Estimates for ideal, clean interfaces

Fm-3m TiN(100)/Pm-3m YMg(111) junction by estimated r2SCAN+rVV10 => separation work 1.6 J m⁻²
I4/mmm TiAl3(001) on R-3c LaCuO3(01-12) by estimated r2SCAN+rVV10 => separation work 7.6 J m⁻²
Fd-3m YRh2(110) on Pnma NdGaO3(001) by estimated r2SCAN+rVV10 (remark: this method failed a lab check: work of separation) => separation work 2.4 J m⁻²
P6<sub>3</sub>/mmc PdTe(0001)/Pa-3 PdAs<sub>2</sub>(111) junction by estimated r2SCAN+rVV10 => separation work 2.2 J m⁻²
P-3m1 Zr<sub>5</sub>Te<sub>6</sub>(10-10)/P-3m1 PdTe<sub>2</sub>(0001) junction by estimated r2SCAN+rVV10 => separation work 0.8 J m⁻²
Fm-3m Ni(100)/I4/mmm Gd<sub>2</sub>BiO<sub>2</sub>(101) junction by estimated r2SCAN+rVV10 => separation work 2 J m⁻²
P6<sub>3</sub>/mmc NiSb(0001)/Fd-3m Ag<sub>2</sub>MoO<sub>4</sub>(111) junction by estimated r2SCAN+rVV10 (remark: this method failed a lab check: work of separation) => separation work 1.5 J m⁻²
C2/m Ni<sub>3</sub>Sn<sub>4</sub>(20-1)/R-3m CdCl<sub>2</sub>(0001) junction by estimated r2SCAN+rVV10 (remark: this method failed a lab check: work of separation) => separation work 0.3 J m⁻²
Pm-3m LaSn<sub>3</sub>(110)/P3<sub>1</sub>21 GeO<sub>2</sub>(10-11) junction by estimated r2SCAN+rVV10 (remark: this method failed a lab check: work of separation) => separation work 1.7 J m⁻²
I4/mcm Mo<sub>2</sub>B(211)/P4/mmm CuAu(101) junction by estimated r2SCAN+rVV10 => separation work 3.4 J m⁻²
P4<sub>2</sub>/mnm MoO<sub>2</sub>(001)/Pm-3m MgPd(100) junction by estimated r2SCAN+rVV10 => separation work 2.2 J m⁻²
P4/nmm ZrSiS(001) on P-3m1 PtTe2(0001) by estimated r2SCAN+rVV10 => separation work 0.4 J m⁻²